Machine-learning estimates, not calculations

estimated r2SCAN gives interstitial F atoms with charge +1 in 3C-SiC a rate-limiting migration barrier of 2.35 eV.